Estimates, from a fitted model

ML-estimated bandgap [electron volts]:
Se₀.₉₆Te₀.₀₄ [P3₁21] | 1.68
O7 Pd2 Y2 | 1.48
Cr1 Se3 Tl3 | 0.96
RbRuS2 | 0.88
Ag2BaO2 | 2.85
Ba₀.₃₃Pb₀.₆₇S [Fm-3m] | 1.65
KLa₀.₂₅Nd₀.₇₅S₂ | 3.53
MnTaO₂I₀.₀₁N₀.₉₉ | 1.89
Cd0.94Ga0.05P0.06Se0.95 | 1.71
Rb1 Te3 Y1 Zn1 | 1.75
Ti₀.₉₂Zr₀.₀₈S₂ | 0.79
K2 Se8 Sn3 Ti1 | 1.29
Rb6Cr2Pt3Cl24 | 1.60
Sr3Nb2ZnO9 | 3.83
Ag2 Ba3 Se8 Sn2 | 1.62
Ag1 As1 O2 | 2.87
Sn₀.₉₆Na₀.₀₄S | 1.20
V3B7ClO13 | 3.25
Zn₀.₇₂Cd₀.₂₈Te | 1.99
Ba1 P2 S5 | 3.75
AgIn0.9Ti0.1O2 | 2.95
Cl4 Cs3 N1 O3 Zn1 | 4.12
Co2 Se4 Si1 [Pnma] | 1.04
Bi4 O9 P2 | 3.22